Rough figures, taken from calculations and perturbed at random

Si in place of one Hf atom paired with a F interstitial in baddeleyite-type HfO2 was studied in approximate HSE06 (remark: some electrons of Si_Hf–F_i(-3) may be the host's own; Si_Hf–F_i can rearrange into a lower defect), where its -1/-3 level, VBM-referenced equals 5.93 eV.